Cr₂ZrCuO₈ (Cmmm) / ML-r²SCAN+U / ε1 at 633 nm: 5
La₅Ag₄Au (P4/mmm) / ML-r2SCAN / ε1 at 633 nm: -3
P₂Te (P3̄m1) / ML-r²SCAN+rVV10 / ε1 at 633 nm: 4
YPtP (P6̄m2) / ML-r2SCAN / ε1 at 633 nm: 3
Ta2MoB2 (Immm) / ML-r2SCAN / ε1 at 633 nm: 4
Ca₈AuIn₂ (C2/m) / ML-r2SCAN / ε1 at 633 nm: -7
Ta₄Ti₆Be₂Co₁₅Ni₅ (P4/mmm) / ML-r2SCAN / ε1 at 633 nm: 14
BaCa₂YGa (P4/mmm) / ML-r2SCAN / ε1 at 633 nm: -3